Within ML-r2SCAN+rVV10, Rb3Rh2I9 in P63/mmc is found to have an electron effective mass in the ab plane of 0.90 m₀.
tetragonal K4TlSbCl12 in I41/amd was studied in ML-r2SCAN+rVV10, where its electron effective mass in the ab plane equals 0.84 m₀.